Machine-learning estimates, not calculations

At the ML-predicted r2SCAN+rVV10 level, hexagonal MoC (10-10) covered by FeB-type ZrGe (010) shows a work of separation of 3.39 J/m².
At the ML-predicted r2SCAN+rVV10 level, the CuAu (101)/Li3PO4 (010) (lithiophosphate type) interface (remark: this method failed a lab check: a work of adhesion's change between two substrates) shows a work of separation of 0.59 J/m².
At the ML-predicted r2SCAN+rVV10 level, tetragonal YPO4 (110) covered by hexagonal Pt2B (0001) (remark: this method failed a lab check: work of separation) shows a work of separation of 0.97 J/m².
According to ML-predicted r2SCAN+rVV10, the Sc (0001)/NiGe (011) (MnP type) interface (remark: this method has passed no lab check, and failed one on pairs that react) has a work of separation of 3.73 J/m².